Estimates, from a fitted model

For each compound: ML-estimated thermal conductivity [W/(m K)]; ML-estimated atomic volume [Å^3]; ML-estimated bulk modulus [GPa]
TlSi: 17.2 24.5 43.0
Mg2BaAs2: 4.95 26.9 44.8
Na3KTe2: 1.76 33.0 19.0
Al0.13Ga0.87As: 11.8 22.6 75
Re2Bi2Cs7I6Cl15: 0.303 35.2 14.2
CP2: 33.8 15.25 45.5
triclinic H7C10O2Br2 (P-1, #2): 2.35 11.94 10.2
RbTe4Ag: 0.501 34.8 19.7
Bi2Ag18ZnSTe12: 0.229 25.0 45.1
MoO5: 2.59 15.36 16.8
TbKS2O8: 2.18 13.38 49.8
HfSrP2O8: 2.88 13.40 70
ZnSb2As6O21: 3.87 13.53 60
CdZn4Re6S26: 3.09 22.3 28.0
ScAsPd: 4.15 17.11 126
AgCr5TlInS10: 1.74 19.18 79